Rough figures, taken from calculations and perturbed at random

Compound  Symmetry  System  Functional  Remark  Result
MgO  Fm-3m  vacant Mg site paired with a V_O vacancy  approximate HSE06  -  energy of the -1/-2 transition above the valence band top 5.23 eV
antiferrodistortive SrTiO3  -  Ti vacancy  approximate HSE06  sensitive to the host's soft mode; the perfect host can distort, which the reference lacks; the host may rearrange around v_Ti(0); v_Ti can rearrange into a lower defect  thermodynamic charge transition level (0/-4) from the valence band 1.44 eV
beta-Ga2O3  -  nearest-neighbour configuration of Zn occupying one Ga site and substitutional N on the O site  approximate HSE06  N_O–Zn_Ga(+1) is lower with its parts further apart; N_O–Zn_Ga(+1) has rearranged away from the named sites; the host may rearrange around N_O–Zn_Ga(+1)  +1/0 level relative to the VBM 1.8 eV
HfZrO4  Pc  N_O-N_O complex, an ordered alloy  approximate HSE06  -  +1/-2 thermodynamic level (from VBM) 2.99 eV
hexagonal La2O3  -  Sr_La-Zr_La pair  approximate HSE06  the host may rearrange around Sr_La–Zr_La(+1)  position of the +1/0 level above the VBM 1.07 eV
monoclinic HfO2  -  Ta on Hf's site  approximate HSE06  -  0/-1 level relative to the VBM 5.26 eV
monoclinic ZrO2  -  Al_Zr-Hf_Zr pair  approximate HSE06  -  ε(0/-1) above the valence band maximum 1.04 eV
4H-SiC  P63mc  1NN complex of a single As atom replacing Si with Be substituting for Si  approximate HSE06  -  transition level above valence band (0/-1) 0.54 eV
rutile SnO2  P42/mnm  nearest-neighbor pair of a H interstitial and a vacancy on the Sn site  approximate HSE06  v_Sn–H_i can rearrange into a lower defect  ε(-2/-3) above the valence band maximum 2.34 eV
2H-AlN  -  vacancy on the Al sublattice with substitutional Sc on the Al site as its nearest neighbour  approximate HSE06  Sc_Al–v_Al can rearrange into a lower defect  -2/-3 level relative to the VBM 3.07 eV
2H-MoS2  P63/mmc  rhenium replacing a molybdenum atom  approximate HSE06  the donor level of Re_Mo is probably too deep  +1/0 level relative to the VBM 0.86 eV
zinc-blende InP  F-43m  S_P-V_P complex  approximate HSE06  the host may rearrange around S_P–v_P(0)  +2/0 level relative to the VBM 1.33 eV
orthorhombic Si2N2O  -  F substituting for O adjacent to a single O atom replacing N  approximate HSE06  -  0/-2 ionization level above the VBM 5.12 eV
α-quartz SiO2  -  one Mg atom in place of a host Si atom and the C_O substitutional defect side by side  approximate HSE06  -  E(-1/-2) − E_VBM 5.33 eV
SiGe, ordered as zinc blende (the real alloy is random)  -  As on Si's site next to a vacancy of Ge  approximate HSE06  As_Si–v_Ge(-2) can rearrange into a lower defect; As_Si–v_Ge(-3) can rearrange into a lower defect; at or just beyond a band edge in HSE06  -2/-3 ionization level above the VBM 1.3 eV
hafnon, HfSiO4  -  B on Si's site next to N on O's site  approximate HSE06  -  position of the -1/-2 level above the VBM 4.28 eV
alpha-Al2O3  R-3c  H at an interstitial site next to H at an interstitial site  approximate HSE06  -  thermodynamic +2/0 level above the valence band 3.96 eV
fluorite CaF2  -  O_F-V_F complex  approximate HSE06  -  transition level for -1/-2 relative to the VBM 9.38 eV
zinc-blende GaAs  F-43m  Se substituting for As beside an O_As substitution  approximate HSE06  the host may rearrange around O_As–Se_As(0)  ε(+2/0) above the valence band maximum -0.11 eV